| formula | space group | functional | result |
|---|---|---|---|
| trigonal Bi4As2O3 | P-3m1, trigonal | ML-HSE06+D3 | predicted bandgap energy 0.08 eV |
| monoclinic In3BiTe3As | Cc, monoclinic | ML-r²SCAN+rVV10 | shear modulus μ 11.6 GPa |